Estimates, from a fitted model

For each compound: ML-estimated formation energy [eV per atom]; ML-estimated incompressibility [GPa]; ML-estimated volume per atom [Å³]; ML-estimated melting temperature [K]; ML-estimated coefficient of thermal conductivity [W/m·K]
Mn₁.₉₂Zn₀.₀₈O₃ is -2.00, 173, 10.34, 1677, 3.6
AgH₂IO is -0.65, 20.0, 17.67, 542, 0.60
AgSi is 0.09, 92, 17.46, 952, 23
Ba₂O is -1.90, 15.9, 41.3, 1210, 5.4
Hg₃O₄ [P2₁/c] is -0.31, 61, 15.59, 760, 1.9
NaCF₅ is -2.38, 10.7, 13.78, 329, 1.8
K₂BaMg₂Br₂Cl₆ is -2.34, 24.0, 27.9, 829, 0.70
O3SeSn4 is -1.19, 33.0, 20.6, 1120, 2.1
GdCoO₂.₈₁₉₆Te₀.₁₄₈₄ is -2.58, 155, 11.96, 1807, 2.4
Ag₆As₄Se₉ is -0.14, 38.4, 23.1, 738, 0.30
TlNiF₃ is -2.09, 82, 13.78, 1196, 2.5
Rb₂InAgCl₆ is -1.63, 28.6, 28.2, 783, 0.69
BePt₂ is -0.49, 242, 12.71, 1787, 64
bromine(I) oxide is -0.01, 11.0, 25.0, 321, 1.7
Ta₆GeTe₅ is -0.33, 53, 23.8, 1709, 2.0
KH2NO3 is -0.89, 17.3, 12.99, 494, 1.2
Pd₈W [I4/mmm] is -0.08, 210, 14.60, 1622, 28
MgAl [Fd-3m] is -0.04, 54, 19.69, 898, 90
Li0.046Co2.07Cu0.874S4 is -0.51, 115, 15.18, 1263, 5.3
Ti₂Si [I4/mcm] is -0.72, 141, 15.60, 2376, 32
Er₃InO₃F₆ is -3.80, 123, 12.65, 1778, 2.0
La2Ta7Nb5Ni7 is -0.19, 156, 17.15, 1722, 10
I5Ga3 is -0.59, 13.3, 38.6, 557, 1.2
Mn₅Rh is -0.16, 112, 13.44, 1493, 14